Estimates, from a fitted model

# ML-estimated band gap [eV]
Cu0.75Li0.02Ag0.18InTe2 = 1.0
Cu2MnO2S2Sr2 = 1.9
Li0.97Rb0.03F = 12.6
LaNb3Se11Si = 0.9
PdH2C2ClN3 = 3.2
Hg3Sb3Se2S6O9 = 2.7
GeSe5Tl6 = 1.0
Ba2SeTe = 3.3